Surrogate-model predictions

ML-predicted r²SCAN+rVV10 predicts that a film of P3_121 IrGe4(0001) on I-42d AgAlTe2(103) (remark: this method failed a lab check: work of separation) has an ideal work of separation of 1.19 J m-2.

ML-predicted r²SCAN+rVV10 gives P4/mmm TaRu(101) on R-3m CuAlO2(11-20) (remark: this method failed a lab check: work of separation) an ideal work of separation of 2.53 J m-2.

ML-predicted r²SCAN+rVV10 gives a film of I-43d Y2C3(100) on R32 Ni3S2(10-11) an ideal work of separation of 2.21 J m-2.

ML-predicted r²SCAN+rVV10 predicts that a film of Fd-3m ScNi2(111) on P4/nmm HfSiS(001) has an ideal work of separation of 1.89 J m-2.

ML-predicted r²SCAN+rVV10 predicts that a film of P6_3/mmc MnSb(10-11) on P6_3/mmc Ti(0001) has an ideal work of separation of 3.47 J m-2.

ML-predicted r²SCAN+rVV10 gives Fm-3m ZrN(100) on Fm-3m CaF2(111) (remark: this method failed a lab check: work of separation) an ideal work of separation of 1.01 J m-2.

ML-predicted r²SCAN+rVV10 gives a film of Pnma ZrPtGe(100) on Cmcm ScGe2(010) an ideal work of separation of 4.01 J m-2.

ML-predicted r²SCAN+rVV10 predicts that P-3m1 Co2AlSi2(0001) on P4/mbm Nb3Si2(100) has an ideal work of separation of 3.63 J m-2.

ML-predicted r²SCAN+rVV10 gives I41/amd WB(001) on P-62m Pd2Ge(10-10) an ideal work of separation of 3.21 J m-2.

ML-predicted r²SCAN+rVV10 predicts that a film of Cmcm TaB(010) on Pm-3m NdZn(110) has an ideal work of separation of 3.59 J m-2.

ML-predicted r²SCAN+rVV10 predicts that a film of Pm-3m HfRu(111) on P6_3/mcm Nb5N6(0001) has an ideal work of separation of 3.55 J m-2.

ML-predicted r²SCAN+rVV10 gives a film of I4/mcm Ta2Ni(101) on Pnma BaH2(100) (remark: this method failed a lab check: work of separation) an ideal work of separation of 1.94 J m-2.

ML-predicted r²SCAN+rVV10 gives a film of Fm-3m Ag(110) on Fd-3m Ge(111) (remark: this method failed a lab check: work of separation) an ideal work of separation of 1.78 J m-2.

ML-predicted r²SCAN+rVV10 predicts that a film of Fd-3m LaMg2(100) on I4_1md NbAs(001) has an ideal work of separation of 2.81 J m-2.

ML-predicted r²SCAN+rVV10 gives Fm-3m KBr(100) on Pmn21 Te2SO7(010) an ideal work of separation of 0.13 J m-2.

ML-predicted r²SCAN+rVV10 predicts that a film of F-43m ScAuSn(110) on Pnma La2TiO5(100) has an ideal work of separation of 1.77 J m-2.

ML-predicted r²SCAN+rVV10 gives R-3m HgIn(01-12) on Pmc21 ScAlN2(100) [wurtzite (11-20)] (remark: this method failed a lab check: work of separation) an ideal work of separation of 1.16 J m-2.

ML-predicted r²SCAN+rVV10 predicts that a film of Imm2 Cu2GeTe3(010) on Fd-3m ZnRh2O4(110) (remark: this method failed a lab check: work of separation) has an ideal work of separation of 1.42 J m-2.

ML-predicted r²SCAN+rVV10 predicts that the Sr(111)/rock salt-structured NbC(001) interface (remark: this method has passed no lab check, and failed one on pairs that react) has an ideal work of separation of 1.44 J m-2.

ML-predicted r²SCAN+rVV10 predicts that a film of Pa-3 PdAs2(100) on I-42d AgAlSe2(101) (remark: this method failed a lab check: work of separation) has an ideal work of separation of 0.8 J m-2.

ML-predicted r²SCAN+rVV10 predicts that a film of P6_3/mcm Ti5Si3(10-11) on Pm-3m TiTc(110) has an ideal work of separation of 4.15 J m-2.

ML-predicted r²SCAN+rVV10 predicts that the V(110)/cubic perovskite-structured SrVO3(110) interface (remark: this method has passed no lab check, and failed one on pairs that react) has an ideal work of separation of 3.08 J m-2.

ML-predicted r²SCAN+rVV10 gives a film of P6_3/mmc TaS2(0001) on Cmc2_1 BaZnF4(010) (remark: this method failed a lab check: work of separation) an ideal work of separation of 0.27 J m-2.

ML-predicted r²SCAN+rVV10 predicts that P-3m1 Zr5Te6(10-10) on P6/mmm ZrB2(0001) has an ideal work of separation of 2.53 J m-2.